Calculated results with some random noise added

diamond (C), defect pair of a N substitutional and a N substitutional (N_C–N_C) | approximate hybrid DFT (HSE06) | association energy (positive if bound) for N_C^{×} + N_C^{×} -> (N_C–N_C)^{×}: 4.04 eV
diamond cubic Si (Fd-3m), Bi on Si's site next to P on Si's site | approximate hybrid DFT (HSE06) | association energy (positive if bound) for Fermi energy at the valence band edge: -0.48 eV
monoclinic Ga2O3, defect pair of N incorporated on the O sublattice and Zr incorporated on the Ga sublattice (N_O–Zr_Ga) | approximate hybrid DFT (HSE06) (remark: N_O–Zr_Ga(+5) may not be converged; the host may rearrange around N_O–Zr_Ga(+5)) | association energy (positive if bound) for N_O^{••••} + Zr_Ga^{•} -> (N_O–Zr_Ga)^{•••••}: -2.48 eV
2H-WS2 (P63/mmc), Cl on S's site | approximate hybrid DFT (HSE06) | (+/0) thermodynamic transition level above the valence band edge: 1.18 eV